Approximate values from a learned model for real and hypothetical materials (not first-principles results)

an ML model of a dielectric-dependent hybrid + SOC predicts that the Sr0.5Ca0.5TiO3–PbSnO3 heterointerface grown on Sr0.5Pb0.5SnO3(001) (remark: this method failed a lab check) has a valence band offset of Sr0.5Ca0.5TiO3 with respect to PbSnO3 of -0.28 eV.
ML-DFT-HSE06 predicts that Al on Hf's site in HfO2 [Pbca] (remark: further charges may be stable) has a transition level ε(0/-1) measured from the VBM of 0.93 eV.